Values estimated by a neural network for known or invented materials (not calculations)

ML-r²SCAN with HSE06's shift gives melt-quenched amorphous germanium-silicon-sulfur (7 at.% Ge, 49 at.% Si and 44 at.% S) (remark: a learned potential made the glass; this method failed a lab check) an estimated Tauc gap of 1.9 eV.
ML-r²SCAN with HSE06's shift predicts that amorphous Ni oxide (remark: a learned potential made the glass; this method failed a lab check) has an estimated Tauc gap of 4.1 eV.
ML-r²SCAN with HSE06's shift gives melt-quenched amorphous Bi$_{18.2}$Ta$_{9.6}$W$_{5.3}$O$_{67}$ (remark: a learned potential made the glass; this method failed a lab check) an estimated Tauc gap of 3.8 eV.
ML-r²SCAN with HSE06's shift gives amorphous B53Ta20La19Hf8 oxynitride with 16% N (remark: a learned potential made the glass; this method failed a lab check) an estimated Tauc gap of 4.3 eV.
ML-r²SCAN with HSE06's shift predicts that amorphous Hf93Ti5Sc2 oxide (remark: a learned potential made the glass; this method failed a lab check) has an estimated Tauc gap of 4.7 eV.
ML-r²SCAN with HSE06's shift predicts that amorphous Ga44Ge37Si19 oxide (remark: a learned potential made the glass; this method failed a lab check) has an estimated Tauc gap of 4.2 eV.
ML-r²SCAN with HSE06's shift gives melt-quenched amorphous Te$_{20.3}$Al$_{9.8}$Ti$_{4.9}$O$_{65}$ (remark: a learned potential made the glass; this method failed a lab check) an estimated Tauc gap of 3.7 eV.
ML-r²SCAN with HSE06's shift gives melt-quenched amorphous Ta$_{19.7}$Bi$_{7.2}$Si$_{4.4}$O$_{68.8}$ (remark: a learned potential made the glass; this method failed a lab check) an estimated Tauc gap of 4.5 eV.
ML-r²SCAN with HSE06's shift predicts that melt-quenched amorphous Ti$_{19.8}$Nb$_{8.4}$W$_{2.8}$O$_{69}$ (remark: a learned potential made the glass; this method failed a lab check) has an estimated Tauc gap of 4.0 eV.
ML-r²SCAN with HSE06's shift gives amorphous Si81B19 oxynitride with 67% N (remark: a learned potential made the glass; this method failed a lab check) an estimated Tauc gap of 4.7 eV.
ML-r²SCAN with HSE06's shift predicts that melt-quenched amorphous Al$_{25}$La$_9$Hf$_{5.1}$O$_{61}$ (remark: a learned potential made the glass; this method failed a lab check) has an estimated Tauc gap of 6.0 eV.
ML-r²SCAN with HSE06's shift gives amorphous Si40Al32B28 oxide (remark: a learned potential made the glass; this method failed a lab check) an estimated Tauc gap of 6.9 eV.
ML-r²SCAN with HSE06's shift gives amorphous Si63Sc37 oxide (remark: a learned potential made the glass; this method failed a lab check) an estimated Tauc gap of 6.1 eV.
ML-r²SCAN with HSE06's shift gives melt-quenched amorphous silver-silicon-tellurium-selenium (39 at.% Ag, 5 at.% Si, 18 at.% Te and 38 at.% Se) (remark: a learned potential made the glass; this method failed a lab check) an estimated Tauc gap of 0.8 eV.
ML-r²SCAN with HSE06's shift predicts that amorphous Ge26Sb36Se38 (remark: a learned potential made the glass; this method failed a lab check) has an estimated Tauc gap of 0.5 eV.
ML-r²SCAN with HSE06's shift gives amorphous Na58Si42 oxynitride with 19% N (remark: a learned potential made the glass; this method failed a lab check) an estimated Tauc gap of 4.5 eV.
ML-r²SCAN with HSE06's shift predicts that melt-quenched amorphous Sc$_{37.2}$Si$_{2.4}$O$_{60.5}$ (remark: a learned potential made the glass; this method failed a lab check) has an estimated Tauc gap of 5.4 eV.
ML-r²SCAN with HSE06's shift predicts that melt-quenched amorphous indium-germanium-arsenic-selenium (7 at.% In, 7 at.% Ge, 54 at.% As and 32 at.% Se) (remark: a learned potential made the glass; this method failed a lab check) has an estimated Tauc gap of 1.0 eV.
ML-r²SCAN with HSE06's shift predicts that amorphous Mo61Ca33Ti6 oxynitride with 50% N (remark: a learned potential made the glass; this method failed a lab check) has an estimated Tauc gap of 3.2 eV.
ML-r²SCAN with HSE06's shift predicts that melt-quenched amorphous Hf$_{19.7}$P$_{12.6}$O$_{60.9}$N$_{6.8}$ (remark: a learned potential made the glass; this method failed a lab check) has an estimated Tauc gap of 5.1 eV.
ML-r²SCAN with HSE06's shift gives amorphous Si56Al34Ca10 oxide (remark: a learned potential made the glass; this method failed a lab check) an estimated Tauc gap of 6.6 eV.
ML-r²SCAN with HSE06's shift predicts that amorphous Ti50Ta28La15Al7 oxide (remark: a learned potential made the glass; this method failed a lab check) has an estimated Tauc gap of 4.3 eV.
ML-r²SCAN with HSE06's shift predicts that melt-quenched amorphous Al$_{19.8}$Si$_{14.7}$Ti$_{2.2}$O$_{63.4}$ (remark: a learned potential made the glass; this method failed a lab check) has an estimated Tauc gap of 4.5 eV.
ML-r²SCAN with HSE06's shift predicts that melt-quenched amorphous gallium-germanium-selenium (69 at.% Ga, 19 at.% Ge and 12 at.% Se) (remark: a learned potential made the glass; this method failed a lab check) has an estimated Tauc gap of 0.7 eV.
ML-r²SCAN with HSE06's shift predicts that amorphous Si59Al34Mg7 oxide (remark: a learned potential made the glass; this method failed a lab check) has an estimated Tauc gap of 6.4 eV.
ML-r²SCAN with HSE06's shift gives amorphous Ge41Sb34Se12Te13 (remark: a learned potential made the glass; this method failed a lab check) an estimated Tauc gap of 0.3 eV.
ML-r²SCAN with HSE06's shift predicts that amorphous Sb32P16Se19Te33 (remark: a learned potential made the glass; this method failed a lab check) has an estimated Tauc gap of 0.8 eV.
ML-r²SCAN with HSE06's shift predicts that amorphous bismuth-germanium-arsenic (77 at.% Bi, 14 at.% Ge and 9 at.% As) (remark: a learned potential made the glass; this method failed a lab check) has an estimated Tauc gap of 0.7 eV.
ML-r²SCAN with HSE06's shift predicts that amorphous scandium-indium-germanium (62 at.% Sc, 23 at.% In and 15 at.% Ge) (remark: a learned potential made the glass; this method failed a lab check) has an estimated Tauc gap of 2.4 eV.
ML-r²SCAN with HSE06's shift gives amorphous Si54Ge41Al5 oxide (remark: a learned potential made the glass; this method failed a lab check) an estimated Tauc gap of 5.6 eV.
ML-r²SCAN with HSE06's shift predicts that melt-quenched amorphous Sn$_{14.3}$In$_{9.8}$Te$_{6.8}$W$_{3.1}$O$_{66}$ (remark: a learned potential made the glass; this method failed a lab check) has an estimated Tauc gap of 3.2 eV.
ML-r²SCAN with HSE06's shift gives melt-quenched amorphous Sn$_{23}$In$_{8.5}$Al$_{3.9}$O$_{64.6}$ (remark: a learned potential made the glass; this method failed a lab check) an estimated Tauc gap of 2.3 eV.